LiBaLaS$_3$ (Pnma, #62) by ML-HSE06+D3 → ΔH$_f$ -2.2 eV per atom
Sr$_2$CaMg (P4mm, #99) by ML-r2SCAN → predicted energy band gap 0.0 eV